Estimated by a model fitted to DFT

Crystal & Method & Remark & Result \\
\hline
cubic NbFeSb (110)/rhombohedral MoS2 (0001) interface & surrogate r²SCAN+rVV10 & - & interface separation energy 0.8 J m⁻² \\
cubic TaN (100)/hexagonal FeSn (0001) interface & surrogate r²SCAN+rVV10 & - & interface separation energy 2.9 J m⁻² \\
cubic TiC (100)/rhombohedral KPrTe2 (10-14) interface & surrogate r²SCAN+rVV10 & this method failed a lab check: work of separation & interface separation energy 0.6 J m⁻² \\
hexagonal Er (10-10)/monoclinic Gd3BiO3 (001) interface & surrogate r²SCAN+rVV10 & this method failed a lab check: work of separation & interface separation energy 2.2 J m⁻² \\
cubic AuZn (110)/rhombohedral Ba2BiSbO6 (11-20) interface & surrogate r²SCAN+rVV10 & this method failed a lab check: work of separation & interface separation energy 1.1 J m⁻² \\
hexagonal YGa2 (10-11)/trigonal SrZn2P2 (0001) interface & surrogate r²SCAN+rVV10 & this method failed a lab check: work of separation & interface separation energy 1.3 J m⁻² \\
hexagonal Ti2AlN (0001)/cubic LaH2 (111) interface & surrogate r²SCAN+rVV10 & - & interface separation energy 2.2 J m⁻² \\
Pnma TiB(001) on Fm-3m RbF(100) & surrogate r²SCAN+rVV10 & this method failed a lab check: work of separation & interface separation energy 0.9 J m⁻² \\
cubic Nb3Ge (111)/cubic Al (111) interface & surrogate r²SCAN+rVV10 & - & interface separation energy 3.3 J m⁻² \\
cubic Ac (111)/cubic ScPd3 (110) interface & surrogate r²SCAN+rVV10 & - & interface separation energy 3.4 J m⁻² \\
Ti (0001) on top of SrSnO3 (001) (orthorhombic perovskite structure) & surrogate r²SCAN+rVV10 & this method failed a lab check: a work of adhesion's change between two substrates & work of interfacial separation per unit area 4.9 J m⁻² \\
Fm-3m Tl2PtCl6(111) on Pnma BaH2(001) & surrogate r²SCAN+rVV10 & - & interface separation energy 0.6 J m⁻² \\
cubic NiMnSb (110)/cubic PaIr3 (111) interface & surrogate r²SCAN+rVV10 & - & interface separation energy 3.3 J m⁻² \\
Pt(001) on B-ended AlB2(0001) (aluminium diboride structure) & surrogate r²SCAN+rVV10 & this method has passed no lab check, and failed one on pairs that react & work of interfacial separation per unit area 3.8 J m⁻² \\
cubic SmRh (110)/hexagonal YCu5 (0001) interface & surrogate r²SCAN+rVV10 & - & interface separation energy 2.9 J m⁻² \\
SiC (111)B (F-43m)/orthorhombic KCuO2 (010) interface & surrogate r²SCAN+rVV10 & - & interface separation energy 1 J m⁻² \\
hexagonal MnSb (10-10)/orthorhombic PbBi2S4 (001) interface & surrogate r²SCAN+rVV10 & this method failed a lab check: work of separation & interface separation energy 1.1 J m⁻² \\
hexagonal Dy (10-10)/rhombohedral RbSmSe2 (10-14) interface & surrogate r²SCAN+rVV10 & this method failed a lab check: work of separation & interface separation energy 1.1 J m⁻² \\
tetragonal AgAlSe2 (110)/hexagonal CdBr2 (0001) [4H polytype] interface & surrogate r²SCAN+rVV10 & - & interface separation energy 0.2 J m⁻² \\
cubic Co2MnSi (110)/cubic Cu3TaSe4 (110) interface & surrogate r²SCAN+rVV10 & this method failed a lab check: work of separation & interface separation energy 1.4 J m⁻² \\
cubic NaBr (100)/tetragonal Ba2PbO4 (001) interface & surrogate r²SCAN+rVV10 & - & interface separation energy 0.7 J m⁻² \\
hexagonal HfB2 (10-11)/hexagonal Cr2AlC (10-10) interface & surrogate r²SCAN+rVV10 & - & interface separation energy 2.4 J m⁻² \\
tetragonal ZrO2 (101)/cubic RbCl (110) interface & surrogate r²SCAN+rVV10 & - & interface separation energy 0.6 J m⁻² \\
tetragonal WB (001)/cubic TbNiSb (110) interface & surrogate r²SCAN+rVV10 & this method failed a lab check: work of separation & interface separation energy 2.8 J m⁻² \\
orthorhombic PtSi (011)/cubic Mo (110) interface & surrogate r²SCAN+rVV10 & - & interface separation energy 3.8 J m⁻² \\
hexagonal Hf5Al3N (10-10)/trigonal AlAsO4 (10-12) interface & surrogate r²SCAN+rVV10 & this method failed a lab check: work of separation & interface separation energy 3.2 J m⁻² \\
R-3c LaAlO3(10-14) on Pnnm PtO2(100) & surrogate r²SCAN+rVV10 & - & interface separation energy 3 J m⁻² \\
tetragonal CuAl2 (101)/monoclinic Ba2Bi2O5 (100) interface & surrogate r²SCAN+rVV10 & this method failed a lab check: work of separation & interface separation energy 1.3 J m⁻² \\
SiC (110) (F-43m)/tetragonal Si3Ge (112) [diamond structure (110)] interface & surrogate r²SCAN+rVV10 & - & interface separation energy 3 J m⁻² \\
Li (110) on top of TiSi-terminated Ti5Si3 (10−11) (Mn5Si3 structure) & surrogate r²SCAN+rVV10 & this method has passed no lab check, and failed one on pairs that react & work of interfacial separation per unit area 1.9 J m⁻² \\
cubic NaCl (110)/cubic Na2S (111) interface & surrogate r²SCAN+rVV10 & - & interface separation energy 0.3 J m⁻² \\
rhombohedral Ti8C5 (01-15)/orthorhombic PtSi (100) interface & surrogate r²SCAN+rVV10 & - & interface separation energy 3.5 J m⁻² \\